{"compound": "Ga", "space_group": "Pm-3n", "system": "dilute Si solute", "method": "ML-r2SCAN meta-GGA", "ΔH_sol (elemental solute reference) [eV]": 0.57}
{"compound": "a-NbSiAlON (26.9 at.% Nb, 4.1 at.% Si, 3.1 at.% Al, 38.3 at.% O and 27.7 at.% N)", "method": "ML-r2SCAN+rVV10", "remark": "a learned potential made the glass", "material density [g/cm3]": 4.71}